The numbers that follow are not calculations or measurements: all are machine-learned estimates of what the specified method would give. Some random noise has been added.

Estimated segregation energy per atom (most stable interface position minus a position inside the semiconductor) for an interstitial Mo atom at the interface of Si(100) with an overlayer of a-Hf$_{0.6}$Mg$_{0.4}$O$_{1.6}$ (remark: an idealized interface; a learned potential made the glass) (estimated r2SCAN): about 0.0 eV.
What does estimated r2SCAN give for the segregation energy (dopant energy at the best interface site minus that inside the semiconductor) of In at a site normally held by Si placed at the YS-on-Si(111) interface (remark: an idealized interface)? -0.6 eV.
With the estimated r2SCAN functional, the segregation energy (minimum dopant energy over interface sites minus its energy within the semiconductor) for Sb substituting for Si at the buried interface of V$_3$B$_2$-covered Si(111) (remark: an idealized interface) works out to -1.3 eV.
Modelling a single Si atom replacing Ge at the plane of contact between Be (hcp) and Ge(110) (remark: an idealized interface) with estimated r2SCAN, one finds that the interfacial dopant segregation energy is 0.02 eV.
Using estimated r2SCAN, we find that the interface segregation energy (lowest-energy interface site minus semiconductor bulk site) for a single Be atom replacing Si sitting between the PtIn$_2$ (relaxed from COD 9009697) film and the Si(100) surface (remark: an idealized interface) is -1.7 eV.
What does estimated r2SCAN give for the energy of segregation (dopant at the optimal interface site minus dopant in the semiconductor) of Bi on the Ge sublattice at the plane of contact between LaGe (relaxed from COD 7222537) and Ge(110) (remark: an idealized interface)? -1.88 eV.
Estimated segregation energy (best interface site versus semiconductor bulk, negative values favour pile-up) for the Pt$_2$Ge (Fe2P type)/Si(100) heterointerface hosting one S atom in place of a host Si atom (remark: an idealized interface) (estimated r2SCAN): -2.1 eV.
Modelling one In atom in place of a host Si atom at the interface of TiB$_2$ (AlB2 type) on Si(111) (remark: an idealized interface) with estimated r2SCAN, one finds that the solute segregation energy (energy with the dopant at its preferred interface site less that with it in the semiconductor) is about -1.7 eV.
With exchange and correlation described by estimated r2SCAN, the segregation energy (dopant energy at the best interface site minus that inside the semiconductor) for the a-HfO$_2$/Si(100) interface with an extra Cr atom between lattice sites (remark: an idealized interface; a learned potential made the glass) is about 0.1 eV.
For reference, the estimated r2SCAN interface segregation energy (referenced to the dopant inside the semiconductor, negative if the best interface site attracts it) for a single Zn atom replacing Si at the plane of contact between a-Al$_2$O$_3$ and Si$_3$Ge(001) (remark: an idealized interface; a learned potential made the glass) is -0.3 eV.
According to estimated r2SCAN, the bulk-to-interface transfer energy (dopant energy at the best interface site minus that in the semiconductor) for the Bi-on-Si substitution at the interface of Si(110) with an overlayer of Ni$_2$Ga$_3$ (remark: an idealized interface) equals -0.95 eV.
Estimated r2SCAN | substitutional Te on the Si site placed at the EuSi$_2$-on-Si(100) interface (remark: an idealized interface) | segregation energy (negative when the best interface site is more stable than a site inside the semiconductor) | -4.1 eV
Estimated r2SCAN | a single Nb interstitial at the interface that Si(110) forms with Pt$_7$Cu (relaxed from COD 9017665) (remark: an idealized interface) | dopant segregation energy | -2.4 eV
Note that the estimated r2SCAN interface segregation energy (lowest-energy interface site minus semiconductor bulk site) for one N atom in place of a host Ge atom at the junction of Nb$_3$Ge and Ge(110) (remark: an idealized interface) is -3.6 eV.
